Estimated by a model fitted to DFT

Task: estimate the ML-estimated HSE06 hybrid DFT result for the Sc<sub>Ga</sub>–C<sub>As</sub> complex in cubic GaAs.
Answer: pair binding energy (energy released on pairing) for Fermi energy at mid-gap 0.19 eV

Task: estimate the ML-HSE06 hybrid DFT result for C on Hf's site next to Cd on Si's site in HfSiO4 [I41/amd].
Answer: pair binding energy (energy released on pairing) for Fermi energy at the conduction band edge -1.33 eV

Task: estimate the ML-estimated HSE06 hybrid DFT result for the Mg<sub>Hf</sub>–Li<sub>Zr</sub> complex in HfZrO<sub>4</sub> [Pc] (ordered arrangement of the alloy atoms).
Answer: pair binding energy (energy released on pairing) for Li<sub>Zr</sub> (q = 0) + Mg<sub>Hf</sub> (q = 0) -> (Li<sub>Zr</sub>–Mg<sub>Hf</sub>) (q = 0) 1.53 eV

Task: estimate the ML-predicted HSE06 hybrid DFT result for the F<sub>i</sub>–N<sub>O</sub> complex in cubic Sc<sub>2</sub>O<sub>3</sub>.
Answer: pair binding energy (energy released on pairing) for N<sub>O</sub> (q = -1) + F<sub>i</sub> (q = -1) -> (N<sub>O</sub>–F<sub>i</sub>) (q = -2) -0.15 eV

Q: What does surrogate HSE06 hybrid DFT give for the C<sub>O</sub>–As<sub>Ti</sub> complex in rutile TiO<sub>2</sub>?
A: The pair binding energy (energy released on pairing) for As<sub>Ti</sub> (q = +1) + C<sub>O</sub> (q = -2) -> (As<sub>Ti</sub>–C<sub>O</sub>) (q = -1) is 1.01 eV.

Q: What does ML-HSE06 hybrid DFT give for Ga on C's site next to interstitial Be in 4H-SiC [P63mc]?
A: The pair binding energy (energy released on pairing) for Fermi energy at mid-gap is 1.93 eV.

Task: estimate the ML-HSE06 hybrid DFT result for Mn on Mg's site next to interstitial K in MgO [Fm-3m].
Answer: pair binding energy (energy released on pairing) for Mn<sub>Mg</sub> (q = +2) + K<sub>i</sub> (q = +1) -> (Mn<sub>Mg</sub>–K<sub>i</sub>) (q = +3) -0.64 eV

Q: What does ML-predicted HSE06 hybrid DFT give for the Nb<sub>In</sub>–Ge<sub>In</sub> complex in CuAu-I ordered InGaAs<sub>2</sub> (ordered arrangement of the alloy atoms)?
A: The pair binding energy (energy released on pairing) for neutral defects is 0.01 eV.